A fitted model's guesses for materials that may not exist (not simulated directly).

When Ti3Ga2GeO4 (space group #215) is calculated with ML-DFT (r2SCAN), the bulk/shear modulus ratio is 2.9. We ran ML-DFT (r2SCAN) on the Y-Cu-Au compound Y5CuAu4 (space group #123) and found that its bulk/shear modulus ratio is 2.5. When Ba7Ca5 (space group Cmmm) is calculated with ML-DFT (r2SCAN), the bulk/shear modulus ratio is 1.8. When Hf4RhSe3 (space group C2) is calculated with ML-DFT (r2SCAN), the bulk/shear modulus ratio is 2.0. When the barium indium arsenide BaIn2As2 (space group #10) is calculated with ML-r2SCAN+rVV10, the bulk/shear modulus ratio is 1.6. We ran ML-DFT (r2SCAN) on CaY14Zr (space group P4/mmm) and found that its bulk/shear modulus ratio is 1.8. We ran ML-DFT (r2SCAN) on Sr3Mg3Ga8 (space group Immm) and found that its bulk/shear modulus ratio is 1.4. When Ac4CoIrPd2C2 (space group P-31c) is calculated with ML-DFT (r2SCAN), the bulk/shear modulus ratio is 2.7. We ran ML-DFT (r2SCAN) on the lanthanum calcium hydride LaCa2H7 (space group #92) and found that its bulk/shear modulus ratio is 1.5. When the Fe-Pd-Rh compound Fe5Pd12Rh15 (space group #10) is calculated with ML-DFT (r2SCAN), the bulk/shear modulus ratio is 2.4. When HfAl (space group Cmcm) is calculated with ML-DFT (r2SCAN), the bulk/shear modulus ratio is 1.6. We ran ML-DFT (r2SCAN) on the Pd-Mg-Au compound Pd5Mg4Au (space group #123) and found that its bulk/shear modulus ratio is 3.0. When the Y-Mg-Cu-Ga compound Y3Mg3CuGa2 (space group #189) is calculated with ML-DFT (r2SCAN), the bulk/shear modulus ratio is 1.5. When Rb7CaLu2B15O30 (space group #155) is calculated with ML-DFT (r2SCAN), the bulk/shear modulus ratio is 2.6. We ran ML-DFT (r2SCAN) on ScNi2C2 (space group Fddd) and found that its bulk/shear modulus ratio is 3.2. When YZnIrSi2 (space group I-4m2) is calculated with ML-DFT (r2SCAN), the bulk/shear modulus ratio is 2.0.